Surrogate-model predictions

{"formula": "cubic scandia", "case": "Ga substitutional on Sc neighboring a Zn substitutional on Sc (Ga_{Sc}–Zn_{Sc})", "xc": "surrogate DFT-HSE06", "remark": "shallow levels aren't counted", "E(+/0) - E_VBM [eV]": 0.87}
{"formula": "bixbyite indium(III) oxide", "sg": "Ia-3, #206", "case": "Li substitutional on In neighboring a missing O atom (Li_{In}–v_{O})", "xc": "ML-predicted DFT-HSE06", "remark": "shallow levels aren't counted", "E(+/0) - E_VBM [eV]": 0.68}
{"formula": "HfZrO4", "sg": "Pc", "case": "Ta on Zr's site next to interstitial H, an ordered alloy", "xc": "ML-DFT-HSE06", "remark": "shallow levels aren't counted", "E(0/-) - E_VBM [eV]": 4.81}
{"formula": "4H-silicon carbide", "sg": "P63mc, #186", "case": "missing C atom neighboring the Li interstitial (v_{C}–Li_{i})", "xc": "estimated DFT-HSE06", "remark": "shallow levels aren't counted", "E(0/-) - E_VBM [eV]": 2.14}
{"formula": "cubic diamond (carbon)", "case": "substitutional Sc neighboring the Cr interstitial (Sc_{C}–Cr_{i})", "xc": "surrogate DFT-HSE06", "remark": "shallow levels aren't counted", "E(0/-) - E_VBM [eV]": 4.76}
{"formula": "α-quartz silicon dioxide", "sg": "P3221, #154", "case": "Be substitutional on Si neighboring a Ge substitutional on Si (Be_{Si}–Ge_{Si})", "xc": "ML-estimated DFT-HSE06", "remark": "shallow levels aren't counted", "E(0/-) - E_VBM [eV]": 2.15}
{"formula": "rhombohedral LAO", "sg": "R-3c, #167", "case": "B substitutional on Al neighboring a Ge substitutional on Al (B_{Al}–Ge_{Al})", "xc": "estimated DFT-HSE06", "remark": "shallow levels aren't counted", "E(3+/2+) - E_VBM [eV]": 0.06}
{"formula": "tetragonal rutile stannic oxide", "case": "Be interstitial neighboring interstitial Sn (Be_{i}–Sn_{i})", "xc": "estimated DFT-HSE06", "remark": "shallow levels aren't counted", "E(4+/3+) - E_VBM [eV]": 2.2}
{"formula": "α-aluminum oxide", "case": "C substitutional on O neighboring the K interstitial (C_{O}–K_{i})", "xc": "estimated DFT-HSE06", "remark": "shallow levels aren't counted", "E(0/-) - E_VBM [eV]": 4.68}
{"formula": "wurtzite gallium(III) nitride", "sg": "P63mc, #186", "case": "Ca substitutional on Ga neighboring a N-on-Ga antisite (Ca_{Ga}–N_{Ga})", "xc": "ML-estimated DFT-HSE06", "remark": "shallow levels aren't counted", "E(2+/+) - E_VBM [eV]": 0.03}
{"formula": "2H-molybdenum disulphide", "sg": "P63/mmc, #194", "case": "missing Mo atom neighboring the Na interstitial (v_{Mo}–Na_{i})", "xc": "ML-DFT-HSE06", "remark": "shallow levels aren't counted", "E(-/2-) - E_VBM [eV]": 0.86}
{"formula": "ferroelectric orthorhombic hafnia", "case": "Cd substitutional on Hf neighboring a missing O atom (Cd_{Hf}–v_{O})", "xc": "ML-estimated DFT-HSE06", "remark": "shallow levels aren't counted", "E(2+/0) - E_VBM [eV]": 0.83}
{"formula": "β-Si3N4", "sg": "P63/m", "case": "Mg on Si's site next to interstitial vanadium (V, which isn't a vacancy)", "xc": "ML-estimated DFT-HSE06", "remark": "shallow levels aren't counted", "E(-/2-) - E_VBM [eV]": 5.08}
{"formula": "monoclinic ZrO2", "sg": "P21/c", "case": "P on Zr's site next to interstitial O", "xc": "surrogate DFT-HSE06", "remark": "shallow levels aren't counted", "E(-/3-) - E_VBM [eV]": 4.5}
{"formula": "fluorite calcium fluoride", "case": "P substitutional on F neighboring a missing Ca atom (P_{F}–v_{Ca})", "xc": "ML-estimated DFT-HSE06", "remark": "shallow levels aren't counted", "E(3+/2+) - E_VBM [eV]": 2.33}
{"formula": "antiferrodistortive STO", "case": "W substitutional on Sr neighboring a W substitutional on Ti (W_{Sr}–W_{Ti})", "xc": "surrogate DFT-HSE06", "remark": "shallow levels aren't counted", "E(5+/4+) - E_VBM [eV]": 2.02}
{"formula": "zinc-blende InP", "sg": "F-43m", "case": "Cl on P's site next to Nb on In's site", "xc": "estimated DFT-HSE06", "remark": "shallow levels aren't counted", "E(+/0) - E_VBM [eV]": 1.14}
{"formula": "cubic yttria", "case": "Ti substitutional on Y neighboring interstitial O (Ti_{Y}–O_{i})", "xc": "ML-estimated DFT-HSE06", "remark": "shallow levels aren't counted", "E(-/2-) - E_VBM [eV]": 4.35}
{"formula": "bromellite (beryllia)", "case": "As substitutional on O neighboring a Hf substitutional on Be (As_{O}–Hf_{Be})", "xc": "ML-DFT-HSE06", "remark": "shallow levels aren't counted", "E(-/3-) - E_VBM [eV]": 9.27}
{"formula": "magnesia", "sg": "Fm-3m, #225", "case": "Zn substitutional on Mg neighboring interstitial O (Zn_{Mg}–O_{i})", "xc": "ML-DFT-HSE06", "remark": "shallow levels aren't counted", "E(2+/+) - E_VBM [eV]": 0.42}
{"formula": "wurtzite aluminum nitride", "sg": "P63mc, #186", "case": "C substitutional on Al neighboring a Ga substitutional on Al (C_{Al}–Ga_{Al})", "xc": "ML-DFT-HSE06", "remark": "shallow levels aren't counted", "E(2+/+) - E_VBM [eV]": 0.29}
{"formula": "β-gallium(III) oxide", "case": "Cl substitutional on O neighboring a K substitutional on Ga (Cl_{O}–K_{Ga})", "xc": "ML-DFT-HSE06", "remark": "shallow levels aren't counted", "E(2+/+) - E_VBM [eV]": 0.37}
{"formula": "rutile GeO2", "sg": "P42/mnm", "case": "Be on Ge's site next to Te on O's site", "xc": "ML-DFT-HSE06", "remark": "shallow levels aren't counted", "E(-/2-) - E_VBM [eV]": 2.6}
{"formula": "h-boron nitride", "sg": "P63/mmc, #194", "case": "La substitutional on B neighboring a P substitutional on B (La_{B}–P_{B})", "xc": "ML-estimated DFT-HSE06", "remark": "shallow levels aren't counted", "E(0/-) - E_VBM [eV]": 4.81}
{"formula": "hafnium orthosilicate", "sg": "I41/amd, #141", "case": "Re substitutional on Si neighboring the H interstitial (Re_{Si}–H_{i})", "xc": "ML-DFT-HSE06", "remark": "shallow levels aren't counted", "E(3+/2+) - E_VBM [eV]": 2.16}
{"formula": "IGZO", "sg": "P2/m, #10", "case": "K substitutional on Ga neighboring a Sc substitutional on In (K_{Ga}–Sc_{In}), atomically ordered alloy", "xc": "ML-estimated DFT-HSE06", "remark": "shallow levels aren't counted", "E(-/2-) - E_VBM [eV]": 1.31}
{"formula": "cuprite copper(I) oxide", "case": "S substitutional on O neighboring a W substitutional on Cu (S_{O}–W_{Cu})", "xc": "ML-DFT-HSE06", "remark": "shallow levels aren't counted", "E(+/0) - E_VBM [eV]": 1.42}
{"formula": "zinc-blende SiGe", "sg": "F-43m", "case": "Ga on Si's site next to Pt on Ge's site, an ordered alloy", "xc": "ML-DFT-HSE06", "remark": "shallow levels aren't counted", "E(0/-) - E_VBM [eV]": 0.44}
{"formula": "rutile (titania)", "case": "Mo substitutional on Ti neighboring a missing O atom (Mo_{Ti}–v_{O})", "xc": "ML-DFT-HSE06", "remark": "shallow levels aren't counted", "E(3+/2+) - E_VBM [eV]": 2.68}